Compound  Symmetry  Method  Abbe number
trigonal LiTlPtF<sub>6</sub>  #156  ML-r2SCAN shifted to the HSE06 gap  30.8